Surrogate-model predictions

| Formula | Symmetry | System | Method | Association energy (energy cost of separating the pair) for Li_Hf³⁻ + Coᵢ⁰ -> (Li_Hf–Coᵢ)³⁻ [eV] |
|---|---|---|---|---|
| monoclinic HfO₂ | P2₁/c | defect pair of a Li-on-Hf substitution and the Co interstitial | surrogate HSE06 | 1.02 |